These notes report only estimates from a machine-learned model of what the named methods would give, not calculations or measurements. Some random noise has been added.

For an extra S atom between lattice sites immediately neighbouring C occupying one Si site in β-Si3N4, the surrogate HSE06 binding energy (neutral pair relative to its separate neutral parts, positive if bound) is 1.58 eV.
The surrogate HSE06 value of the neutral binding energy (referenced to the two isolated neutral defects, positive if pairing is favoured) for the nearest-neighbour configuration of the O monovacancy and substitutional Sc on the Be site in wurtzite BeO is 0.4 eV.
Next is TiN(001) on MnP-type NiGe(210) with 0.38 ML of F trapped beneath the film (remark: not checked against measurements), where surrogate r2SCAN puts the relaxed separation energy per unit area at about 0.2 J/m².
Our surrogate HSE06 estimate of the defect-pair binding energy (all species neutral, positive for attraction) for a single Ta atom replacing W immediately neighbouring one Bi atom in place of a host Se atom in bulk 2H-WSe2 is about 0.1 eV.
If surrogate r2SCAN is used for the Ir(111)/ZrO2(001) (baddeleyite structure) boundary decorated with 7.5 atoms/nm² of Cr (remark: not checked against measurements), the resulting work of separation is 2.1 J/m².
For reference, the surrogate HSE06 defect binding energy (pair and separate parts all uncharged, positive means bound) for an extra Pt atom between lattice sites with interstitial Cu as its nearest neighbour in HfSiO4 is 1.2 eV.
Surrogate HSE06 | Ge containing a single Ag interstitial attached to the GaV complex (remark: all defects neutral) | binding energy of the added interstitial | about 3.2 eV
The surrogate r2SCAN value of the interfacial dopant segregation energy for substitutional Al at the junction of amorphous Al2O3 and Si3Ge(001) (remark: an idealized interface; a learned potential made the glass) is -1.5 eV.
Surrogate HSE06 defect-pair binding energy for a defect pair in Y2O3 with the Pt interstitial next to the Cl_i defect (remark: all defects neutral): 2.8 eV.
Surrogate HSE06 binding energy (separated minus paired, all defects neutral) for interstitial S directly beside the Be-on-Si substitution in 4H-SiC: 3.52 eV.
For C at a site normally held by Ge and substitutional Al side by side in Ge, the defect-pair binding energy (all species neutral, positive for attraction) at the surrogate HSE06 level of theory is 0.6 eV.
Estimated relaxed work of separation (impurity left on the energetically preferred surface) for a film of Bi(0001) on wurtzite-type AlN(10-10) with 4.6e14 Mg atoms per square centimetre at the interface (remark: this method failed its lab check) (surrogate r2SCAN+rVV10): 1.5 J/m².
For a system consisting of SiGe (F-43m) containing an extra Hf atom between lattice sites and a single Ga atom replacing Si as nearest neighbours, the surrogate HSE06 defect binding energy (pair and separate parts all uncharged, positive means bound) is about 1.55 eV.
With surrogate HSE06, the pairing energy (isolated neutral defects minus neutral pair, positive if bound) for fluorite CeO2 with Sb occupying one O site sitting right next to a single Ti atom replacing Ce is 4.8 eV.
